At room temperature, the magnesium cobalt oxide Mg$_{0.98}$Co$_{0.02}$O has an ML-estimated static relative permittivity of 12.3.
The ML-estimated static dielectric constant of Ba$_{2}$NiGe$_{2}$O$_{7}$, for what it's worth, is 10.
Example 2.3. the barium sodium tantalum oxide Ba$_{4}$NaTa$_{3}$O$_{12}$ has an ML-estimated static dielectric constant of 42.0.
Furthermore, Fe$_{3}$Te$_{2}$S exhibits an ML-estimated static dielectric constant of 17.2.